Estimated by a model fitted to DFT

Q: What does ML-HSE06 give for a complex of O at an As site and a Ta atom occupying an Al site in zinc-blende AlAs?
A: The pair binding energy at total charge +2 is 0.24 eV.